Approximate values from a learned model (not simulated directly)

According to ML-r2SCAN+U, the (010) surface of SrMgPt2O6 [Pmc21] has an E − E_VBM of occupied surface states of 0.334 eV. At the ML-DFT-r2SCAN level, the (01-12) rhombohedral NdSmAl2O6 surface [No. 155] shows an E − E_VBM of occupied surface states of 0.344 eV. At the ML-DFT-r2SCAN level, the (100) tetragonal LaVO4 surface [No. 141] shows an E − E_VBM of occupied surface states of 0.325 eV. At the ML-r2SCAN+rVV10 level, the (110) tetragonal MgGa2Te4 surface [No. 82] shows an E − E_VBM of occupied surface states of 0.281 eV. At the ML-r2SCAN+rVV10 level, the (011) monoclinic La2ZrO5 surface [No. 14] shows an E − E_VBM of occupied surface states of 0.245 eV. At the ML-r2SCAN+U level, the (010) surface of La2SrMnO6 [P21/c] shows an E − E_VBM of occupied surface states of 0.301 eV. According to ML-r2SCAN+rVV10, the (100) surface of Ba2TmYSe5 [Cmc21] has an E − E_VBM of occupied surface states of 0.151 eV. At the ML-DFT-r2SCAN level, the (010) monoclinic Li3In2(PO4)3 surface [No. 15] shows an E − E_VBM of occupied surface states of 0.74 eV.